Approximate values from a learned model for materials that may not exist.

We ran ML-r2SCAN+rVV10 on As4Cd3Rb2Si [No. 34] and found that its electron effective mass along the c axis is 0.178 m₀.

When As3LiSr2Zn2 [No. 194] is calculated with ML-r2SCAN+rVV10, the electron effective mass along the c axis is 0.45 m₀.

When Ra3Zn2O8 [R-3m] is calculated with ML-r2SCAN+U, the electron effective mass along the c axis is 1.00 m₀.

We ran ML-r2SCAN meta-GGA on AsPbS10Sb5 [No. 62] and found that its electron effective mass along the c axis is 1.19 m₀.